Surrogate-model predictions

{"compound": "BiFeO₃(112̄0) [R3c] covered by RuO₂(100) [P4₂/mnm]", "method": "ML-estimated r2SCAN+rVV10", "remark": "this method failed a lab check: work of separation", "ideal work of separation (W_sep) [J m⁻²]": 2.58}
{"compound": "NbGa₃(001) [I4/mmm] covered by ScB₂(0001) [P6/mmm]", "method": "ML-estimated r2SCAN+rVV10", "ideal work of separation (W_sep) [J m⁻²]": 4.72}
{"compound": "LaCuO₂(112̄0) [R3̄m] covered by CdAs₂(100) [I4₁22]", "method": "ML-estimated r2SCAN+rVV10", "ideal work of separation (W_sep) [J m⁻²]": 0.76}
{"compound": "La(001)/SnO(001) (litharge structure)", "method": "ML-estimated r2SCAN+rVV10", "remark": "this method failed a lab check: a work of adhesion's change between two substrates", "separation work [J m⁻²]": 0.93}
{"compound": "Ta(100) [Im3̄m] covered by NiGe(011) [Pnma]", "method": "ML-estimated r2SCAN+rVV10", "ideal work of separation (W_sep) [J m⁻²]": 3.97}
{"compound": "C2/m Nb2Se(001) on P-3m1 SrMg2As2(10-11)", "method": "ML-estimated r2SCAN+rVV10", "remark": "this method failed a lab check: work of separation", "ideal work of separation (W_sep) [J m⁻²]": 0.77}
{"compound": "LuPd(100) [Pm3̄m] covered by TaSi₂(101̄0) [P6₄22]", "method": "ML-estimated r2SCAN+rVV10", "ideal work of separation (W_sep) [J m⁻²]": 3.38}
{"compound": "PdTe(101̄0) [P6₃/mmc] covered by NdZn(110) [Pm3̄m]", "method": "ML-estimated r2SCAN+rVV10", "ideal work of separation (W_sep) [J m⁻²]": 1.98}
{"compound": "RbLuS₂(101̄4) [R3̄m] covered by LaYO₃(100) [Pnma]", "method": "ML-estimated r2SCAN+rVV10", "ideal work of separation (W_sep) [J m⁻²]": 1.02}
{"compound": "SiGe(110) [F4̄3m] covered by Pd₃Te₂(010) [Cmcm]", "method": "ML-estimated r2SCAN+rVV10", "remark": "this method failed a lab check: work of separation", "ideal work of separation (W_sep) [J m⁻²]": 1.76}
{"compound": "Ba₂TiO₄(001) [P2₁/c] covered by La(100) [Fm3̄m]", "method": "ML-estimated r2SCAN+rVV10", "remark": "this method failed a lab check: work of separation", "ideal work of separation (W_sep) [J m⁻²]": 1.09}
{"compound": "Nb₃Si₂(100) [P4/mbm] covered by RuAl(110) [Pm3̄m]", "method": "ML-estimated r2SCAN+rVV10", "ideal work of separation (W_sep) [J m⁻²]": 4.18}
{"compound": "MgH₂(110) [P4₂/mnm] covered by HgI₂(001) [P4₂/nmc]", "method": "ML-estimated r2SCAN+rVV10", "ideal work of separation (W_sep) [J m⁻²]": 0.18}
{"compound": "Cu₃Sn(100) [Pmmn] covered by Pt₂Ge(101̄1) [P6̄2m]", "method": "ML-estimated r2SCAN+rVV10", "ideal work of separation (W_sep) [J m⁻²]": 2.51}
{"compound": "Ta(110)/SiO₂(0001) (quartz structure)", "method": "ML-estimated r2SCAN+rVV10", "remark": "this method failed a lab check: a work of adhesion's change between two substrates", "separation work [J m⁻²]": 0.24}
{"compound": "Ce(111)/W₂C(101) (ζ-Fe2N structure)", "method": "ML-estimated r2SCAN+rVV10", "remark": "this method has passed no lab check, and failed one on pairs that react", "separation work [J m⁻²]": 3.98}